# ML estimates

Within ML-r²SCAN, Ni alloyed with K (T = 550 K) is found to have an intergranular segregation free energy of -2.01 eV.
Cu alloyed with Bi (T = 450 K) was studied in ML-r²SCAN, where its intergranular segregation free energy equals -1.05 eV.
Ni alloyed with Cd (T = 650 K) was studied in ML-r²SCAN, where its intergranular segregation free energy equals -0.73 eV.
Within ML-r²SCAN, Cu alloyed with Sc (T = 700 K) is found to have an intergranular segregation free energy of -0.80 eV.
Pt alloyed with Co (T = 650 K) was studied in ML-r²SCAN, where its intergranular segregation free energy equals 0.05 eV.
Al alloyed with Na (T = 750 K) was studied in ML-r²SCAN, where its intergranular segregation free energy equals -0.77 eV.
W alloyed with Sn (T = 800 K) was studied in ML-r²SCAN, where its intergranular segregation free energy equals -1.52 eV.
Within ML-r²SCAN, O in W at 450 K is found to have an intergranular segregation free energy of -3.15 eV.
Within ML-r²SCAN, Sn in Ag at 400 K is found to have an intergranular segregation free energy of -0.17 eV.
Co alloyed with I (T = 450 K) was studied in ML-r²SCAN, where its intergranular segregation free energy equals -1.29 eV.
Ag alloyed with Cr (T = 550 K) was studied in ML-r²SCAN, where its intergranular segregation free energy equals -0.04 eV.
Within ML-r²SCAN, As in W at 650 K is found to have an intergranular segregation free energy of -1.86 eV.
Pd in Ir at 650 K was studied in ML-r²SCAN, where its intergranular segregation free energy equals -0.34 eV.
Ni alloyed with Se (T = 700 K) was studied in ML-r²SCAN, where its intergranular segregation free energy equals -0.89 eV.
Within ML-r²SCAN, Ta in Ti at 600 K is found to have an intergranular segregation free energy of -0.21 eV.
B in Mo at 850 K was studied in ML-r²SCAN, where its intergranular segregation free energy equals -2.90 eV.